Cs2NaYF6 (Fm-3m)
functional: ML-r2SCAN
P-wave velocity VP: 3.88 km/s

BaGa2As2 (#14)
functional: ML-r2SCAN+rVV10
P-wave velocity VP: 3.96 km/s

InRuF6 (#148)
functional: ML-r2SCAN
P-wave velocity VP: 3.59 km/s

MgAg6F8 (#148)
functional: ML-r2SCAN
P-wave velocity VP: 3.76 km/s

SrZn(CO3)2 (#26)
functional: ML-r2SCAN
P-wave velocity VP: 5.76 km/s

Ti4Mo3Al (#47)
functional: ML-r2SCAN
P-wave velocity VP: 5.83 km/s

Li13Co39Ge20 (P-3m1)
functional: ML-r2SCAN
P-wave velocity VP: 5.31 km/s

Ca2Pd3ZnAs4 (P-4m2)
functional: ML-r2SCAN
P-wave velocity VP: 4.29 km/s

TiRhPt2 (#59)
functional: ML-r2SCAN
P-wave velocity VP: 5.04 km/s

C12H12Na2O14Rb2 (P-1)
functional: ML-r2SCAN+rVV10
P-wave velocity VP: 4.41 km/s

WMnCoNi (#157)
functional: ML-r2SCAN
P-wave velocity VP: 5.44 km/s

Sn4ScSe7 (#8)
functional: ML-r2SCAN
P-wave velocity VP: 3.22 km/s

BaV2 (#189)
functional: ML-r2SCAN
P-wave velocity VP: 3.08 km/s

Ca3Nd4O9 (R3)
functional: ML-r2SCAN
P-wave velocity VP: 5.49 km/s

AgRu(PO4)2 (#12)
functional: ML-r2SCAN
P-wave velocity VP: 4.86 km/s

Y2CuS4 (#11)
functional: ML-r2SCAN
P-wave velocity VP: 5.54 km/s

Y10Cr10Sn3Ge3Te3S3 (F-43m)
functional: ML-r2SCAN
P-wave velocity VP: 4.83 km/s

Ca4PdInN2 (#38)
functional: ML-r2SCAN
P-wave velocity VP: 4.81 km/s

Mg6Sc6SbAu6 (#204)
functional: ML-r2SCAN
P-wave velocity VP: 4.12 km/s

CaPt(BO3)2 (R-3)
functional: ML-r2SCAN
P-wave velocity VP: 6.32 km/s

Ni2AgZn4Al3 (#115)
functional: ML-r2SCAN
P-wave velocity VP: 5.18 km/s

BaSrSnSb2 (Cmcm)
functional: ML-r2SCAN+rVV10
P-wave velocity VP: 3.16 km/s

Pd3P2Ga2 (R-3m)
functional: ML-r2SCAN+rVV10
P-wave velocity VP: 4.55 km/s

CoMnP2 (#122)
functional: ML-r2SCAN
P-wave velocity VP: 6.81 km/s